Rough figures, taken from calculations and perturbed at random.

If you need the VBO (InAs0.5P0.5 relative to In0.5625Ga0.4375As) for the interface of InAs1−xPx (x = 0.5) with InxGa1−xAs (x = 0.5625), (001) orientation, at the in-plane lattice constant of InP, approximate HSE06 with spin–orbit coupling gives about -0.2 eV.
The approximate HSE06 data give the binding energy (EF = Ev + Eg/2, positive = bound) for the V_N-Mg_B associate in h-BN as 4.64 eV.
The Schottky barrier Φn for single-layer SnO contacted by Sc(0001) (remark: this method failed a lab check: a barrier's change between two contacts, against spectra), according to approximate r2SCAN+rVV10 with HSE06 band edges, is about 1.36 eV.
The approximate HSE06 with spin–orbit coupling data give the bulk-to-site segregation energy for the Se-for-Si substitution in layer 1 of a-Ti0.50Si0.50/Si interface sample 11 (site 3, NN: 6 Ti + 2 Si) as about -2.22 eV.
The table lists the approximate r2SCAN interfacial segregation energy (Ge bulk reference) for Be in place of Ge at the interface of GaAs on Ge(001) (0.78×10¹⁴ per cm²) as -0.68 eV.
